Surrogate-model predictions for known or invented materials (not first-principles results)

## LaSn3 on GaSb(001)
ML-r2SCAN with HSE06 band edges results
remark: this method failed a lab check
electron barrier: 0.11 eV

## amorphous HfO₂–La₂O₃–Ta₂O₅–Al₂O₃ (60.1 mol% HfO₂, 15.4 mol% La₂O₃, 13.3 mol% Ta₂O₅, 11.2 mol% Al₂O₃)
ML-r2SCAN+rVV10 results
remark: a learned potential made the glass
formation energy: -3.55 eV/atom

## AsSbSe (P2₁3)
ML-DFT-r2SCAN results
static permittivity: 20.6

## FeTlO₂ (C2/c)
ML-r2SCAN+rVV10 results
shear modulus: 15.1 GPa